Estimates, from a fitted model

ML-estimated fundamental band gap [eV]
Ba2.82Sr0.18Sb2S7: 2.18
Zr0.6Ti0.4S3: 1.45
YbYS3: 2.02
Zr(TeO4)2: 3.45
LiFe2P3O10 (space group P21/m): 3.63
Rb3Al2As3S9: 2.50
Si6H2O13: 8.17
In1.5Sc0.5CuS3.5: 1.48
Ba2SmAlTe5: 1.42
CsPbBrCl2: 2.70
Al1.5Ag0.33Se2.67: 2.72
BaCaSe2: 3.58
ZnAl4As4S: 2.20
Ba3ZrCu6Ge3Se14: 1.71
Lu3Na3Te2O12: 4.05
Al0.88Ga0.12As0.56Sb0.44 (space group F-43m): 1.56